Note: every value here is a machine-learned estimate of the named method's result; none was calculated or measured. Some random noise has been added.

We report the estimated r2SCAN segregation energy (minimum dopant energy over interface sites minus its energy within the semiconductor) for a single Cu interstitial at the interface of Ge(001) with an overlayer of Mo3Si (remark: an idealized interface) as about -1.9 eV.
Evaluating the interstitial-to-cluster binding energy for the vacancy-dopant cluster S3V in Ge (Fd-3m) with an extra Al atom between lattice sites attached (remark: all defects neutral) with estimated HSE06 gives about 3.2 eV.
Density functional theory with estimated r2SCAN+rVV10 puts the relaxed work of separation (impurity left on the energetically preferred surface) for a film of In(101) on Hf-ended orthorhombic perovskite-type SrHfO3(101) with 0.57 ML of Cl at the interface (remark: this method failed a lab check: a work of adhesion's change between two substrates) at 1.14 J/m2.
For the Fe interstitial paired with the Se-on-O substitution at nearest-neighbour distance in θ-Al2O3, we find the estimated HSE06 pair stabilization energy (energy saved by combining two neutral defects into a neutral complex) to be about -0.27 eV.
Method: estimated r2SCAN+rVV10; property: relaxed work of separation; structure: a layer of Ni(111) on a substrate of rutile-type SnO2(100) with C at a coverage of 0.17 ML sandwiched between them (remark: this method failed a lab check: a work of adhesion's change between two substrates); value: about 1.77 J/m².
The predicted film-substrate work of separation (including relaxation, with the impurity remaining on the surface where it is more stable) for Al-ended Ti2AlC(0001) (211 MAX structure) covered first with 8.3 atoms/nm² of Mg and then with Ca(111) (remark: this method has passed no lab check, and failed one on pairs that react), using estimated r2SCAN+rVV10, is 1.14 J/m².
Estimated HSE06 pair stabilization energy (energy saved by combining two neutral defects into a neutral complex) for silicon containing interstitial Al and La occupying one Si site as nearest neighbours: 2.79 eV.
Estimated r2SCAN best-site segregation energy (interface minus semiconductor interior) for a single W interstitial at an interface site in the Y5Ge3/Si(001) stack (remark: an idealized interface): -2.1 eV.
For SiGe, ordered as zinc blende (the real alloy is random) containing Se substituting for Ge and the Mg-on-Si substitution as nearest neighbours (remark: all defects neutral), the defect-pair binding energy at the estimated HSE06 level of theory is about 2.6 eV.
Question: For the Cl-on-Si substitution and Mn occupying one Si site in adjacent positions in the Si (Fd-3m) lattice, what is the defect binding energy (pair and separate parts all uncharged, positive means bound) in estimated HSE06? Answer: 1.9 eV.
Applied to the Ag(111)/ε-TaN-type TaN(10-11) interface with C at 7.2 atoms per nm² (remark: not checked against measurements), estimated r2SCAN gives the film-substrate work of separation (including relaxation, with the impurity remaining on the surface where it is more stable) as about 1.2 J/m².
